ML estimates.

amorphous Sn66Ga19Te15 oxide | ML-r2SCAN+rVV10 (remark: a learned potential made the glass) | formation energy -1.7 eV/atom
glassy hafnium-bismuth-hydrogen (41 at.% Hf, 17 at.% Bi and 42 at.% H, mass density 1.553 g cm⁻³) | ML-r2SCAN+rVV10 (remark: a learned potential made the glass) | formation energy -0.4 eV/atom
melt-quenched amorphous iron-niobium-gallium-boron (71 at.% Fe, 12 at.% Nb, 7 at.% Ga and 10 at.% B) | ML-DFT-r2SCAN (remark: a learned potential made the glass) | formation energy 0.1 eV/atom
amorphous Zn75W13S12 oxide | ML-r2SCAN+rVV10 (remark: a learned potential made the glass) | formation energy -1.8 eV/atom